Estimated by a model fitted to DFT

formula; functional; remark; work of separation (WoS) [J/m^2]
I-4 Zr3Te(100) on Fm-3m LiBr(110); ML-predicted r2SCAN+rVV10; this method failed a lab check: work of separation; 0.8